## ZrCuSb in F-43m
ML-r²SCAN results
shear modulus: 32.2 GPa

## (331)-oriented Cu2TaAl surface in Fm-3m
ML-GGA-PBEsol results
surface energy: 2.10 J/m²

## Rh dissolved in Co at 650 K
ML-r²SCAN results
free energy of segregation to grain boundaries: -0.23 eV

## ZnGa2Se4 in I-4
ML-HSE results
electronic permittivity: 6.48

## MgNi3O4 in P63mc
ML-r²SCAN+U results
hole mass: 2.77 m_e

## ZnS0.125Se0.375Te0.5/In0.5Al0.5As0.9375Sb0.0625, coherently strained to (001)-oriented In0.9375Ga0.0625P
ML-HSE06 + spin-orbit coupling results
remark: this method failed a lab check
electron barrier from the first layer into the second: -0.40 eV

## CaScAsO in Pmma
ML-GW (G0W0 from HSE06) results
predicted band gap: 1.25 eV

## Ni(001)/SnO2(100) (rutile type) interface
ML-r²SCAN+rVV10 with HSE06 band edges results
electron barrier: -0.19 eV

## (001)-oriented Mn2Fe10Co3Ge5 surface in Pmm2
an ML model of the study of adsorption in HSE06+D4 (starting from r²SCAN's structures) results
adsorption energy of O by HSE06+D4: -0.44 eV

## Cd2SnSiP4 in I-4, Ga-on-Si substitution
an ML model of the study of a defect (r²SCAN, against HSE06's band edges) results
remark: further charges may be stable
defect's formation energy in mid-gap, under the growth that favours it: 0.19 eV

## MgSb2 in Pna21, (100) surface
ML-r²SCAN results
ionization potential: 4.71 eV

## amorphous Ge29Se25Te28S18
ML-r²SCAN results
remark: a learned potential made the glass
static dielectric constant: 12.0

## β-Al0.5Ga1.5O3/β-Al0.5In0.25Ga1.25O3 on β-Al1.25In0.25Ga0.5O3(010)
an ML model of a dielectric-dependent hybrid + spin-orbit coupling results
remark: this method failed a lab check
hole barrier from the first layer into the second: -0.05 eV

## WSi12P6 in R-3
ML-r²SCAN results
predicted band gap: 0.00 eV

## CuGaTeSe in Cc, Cl-on-Se substitution
ML-DD-RSH-CAM results
remark: further charges may be stable
transition level above valence band (0/-1): 1.43 eV

## (10-11)-oriented Pt2Ge surface in P63/mmc
ML-r²SCAN results
surface energy: 1.21 J/m²

## a-Al0.7B0.3O1.5/Ge insulator-semiconductor interface
ML-r²SCAN with hybrid band edges results
remark: a learned potential made the glass; this method failed a lab check
electron barrier: 3.44 eV

## KTaO3/LaY0.5Sc0.5O3, coherently strained to (001)-oriented SrTiO3
an ML model of a dielectric-dependent hybrid + spin-orbit coupling results
remark: this method failed a lab check
electron barrier from the first layer into the second: 3.02 eV

## Ni(001)/Ga2O3(11−20) (corundum structure) interface
ML-r²SCAN+rVV10 with HSE06 band edges results
electron barrier: 0.88 eV

## ScTaO4 in P2/c, Zr-on-Sc substitution
ML-r²SCAN with HSE06 band edges results
remark: further charges may be stable
transition level above valence band (+1/0): 5.14 eV

## Sr16BeZn7P16 in P1
ML-r²SCAN results
shear modulus: 32.0 GPa

## Hf7Ir(P2O7)8 in P1
ML-r²SCAN results
formation energy: -2.73 eV per atom

## InGaSb (31.25% In)/Al0.75Ga0.25As0.1875Sb0.8125, coherently strained to (001)-oriented GaSb
ML-HSE06 + spin-orbit coupling results
remark: this method failed a lab check
electron barrier from the first layer into the second: 0.51 eV

## SiN3 in Pnnm
ML-r²SCAN+rVV10 results
shear modulus: 80 GPa